- Sr3Hf2Au2S6O17 (P1), (001) surface, from the bulk band edges: ML-r2SCAN meta-GGA E_vac − E_CBM 3.20 eV
- TaCrCl6(103) surface (No. 139), from the bulk band edges: ML-r2SCAN+U E_vac − E_CBM 4.72 eV
- Cd3Bi9SbSe6S12 (P1), (11-1) surface, from the bulk band edges: ML-r2SCAN+rVV10 E_vac − E_CBM 4.20 eV
- SiS2(100) surface (No. 14), from the bulk band edges: ML-HSE06 hybrid DFT E_vac − E_CBM 3.36 eV
- C6H6N2O2 (P21/c), (010) surface, from the bulk band edges: ML-HSE06 hybrid DFT E_vac − E_CBM 3.44 eV
- CdZnSe2(010) surface (No. 8), from the bulk band edges: ML-r2SCAN+rVV10 E_vac − E_CBM 4.58 eV
- ZnRaO2(110) surface (No. 62), from the bulk band edges: ML-r2SCAN meta-GGA E_vac − E_CBM 1.83 eV
- Sn4Ga4Ba9Sb2Te4(101) surface (No. 136), from the bulk band edges: ML-r2SCAN+rVV10 E_vac − E_CBM 2.91 eV
- Gd3SbO7(001) surface (No. 63), from the bulk band edges: ML-r2SCAN meta-GGA E_vac − E_CBM 1.55 eV
- FeSr2O4(010) surface (No. 14), from the bulk band edges: ML-HSE06 hybrid DFT E_vac − E_CBM 2.60 eV
- MoPr6O12(11-20) surface (No. 148), from the bulk band edges: ML-HSE06 hybrid DFT (remark: 4f levels left out) E_vac − E_CBM 0.89 eV
- ZnBaSi3P4(20-1) surface (No. 11), from the bulk band edges: ML-HSE06 hybrid DFT E_vac − E_CBM 3.36 eV
- InGaAg2Se4(101) surface (No. 82), from the bulk band edges: ML-r2SCAN meta-GGA E_vac − E_CBM 5.01 eV
- Ga2BaSi3O10(001) surface (No. 11), from the bulk band edges: ML-r2SCAN meta-GGA E_vac − E_CBM 2.27 eV
- TiIn2Se5(101) surface (No. 62), from the bulk band edges: ML-HSE06 hybrid DFT E_vac − E_CBM 4.74 eV
- RhSi2(100) surface (No. 64), from the bulk band edges: ML-HSE06 hybrid DFT E_vac − E_CBM 3.95 eV
- RhLaTeO6(11-24) surface (No. 163), from the bulk band edges: ML-r2SCAN+U E_vac − E_CBM 3.42 eV
- Sr2BeMoO6 (Pmmn), (001) surface, from the bulk band edges: ML-r2SCAN meta-GGA E_vac − E_CBM 3.06 eV
- BiS2(110) surface (No. 12), from the bulk band edges: ML-HSE06 hybrid DFT E_vac − E_CBM 3.71 eV
- Ba3Al2Sb4 (Pnma), (001) surface, from the bulk band edges: ML-r2SCAN+rVV10 E_vac − E_CBM 2.83 eV
- In2AgAsTe2(100) surface (No. 119), from the bulk band edges: ML-HSE06 hybrid DFT E_vac − E_CBM 4.68 eV
- SnCa2Se4(100) surface (No. 62), from the bulk band edges: ML-r2SCAN+rVV10 E_vac − E_CBM 4.23 eV
- Mo2Y6O13(10-11) surface (No. 148), from the bulk band edges: ML-r2SCAN meta-GGA E_vac − E_CBM 3.29 eV
- GeAs4Se8(110) surface (No. 216), from the bulk band edges: ML-r2SCAN+rVV10 E_vac − E_CBM 4.77 eV
- Ca3SbP(001) surface (No. 59), from the bulk band edges: ML-r2SCAN+rVV10 E_vac − E_CBM 1.71 eV
- NiLa2Sr2Te2O12(0001) surface (No. 148), from the bulk band edges: ML-r2SCAN+U E_vac − E_CBM 1.28 eV
- ZrFeF6(011) surface (No. 2), from the bulk band edges: ML-r2SCAN+U E_vac − E_CBM 3.52 eV
- BaDyO3 (P21/c), (001) surface, from the bulk band edges: ML-r2SCAN meta-GGA (remark: 4f levels left out) E_vac − E_CBM 0.92 eV
- CuYCaSe3(010) surface (No. 11), from the bulk band edges: ML-r2SCAN meta-GGA E_vac − E_CBM 3.13 eV
- WNiO4(110) surface (No. 141), from the bulk band edges: ML-HSE06 hybrid DFT E_vac − E_CBM 4.22 eV
- Li2S(010) surface (No. 63), from the bulk band edges: ML-HSE06 hybrid DFT E_vac − E_CBM 1.06 eV
- CaRb2Ge2As4(010) surface (No. 72), from the bulk band edges: ML-HSE06 hybrid DFT E_vac − E_CBM 2.00 eV